ML-HSE06 with spin–orbit coupling predicts that a ZnSe/In₀.₅₆₂₅Al₀.₃₁₂₅Ga₀.₁₂₅P heterostructure, strained to GaSb (001) has an estimated band gap Eg of In₀.₅₆₂₅Al₀.₃₁₂₅Ga₀.₁₂₅P of 1.24 eV.

ML-r2SCAN with spin–orbit coupling predicts that AuInSiTe4 (space group C2) has a spin-splitting energy ΔE (VB) of 25.53 meV.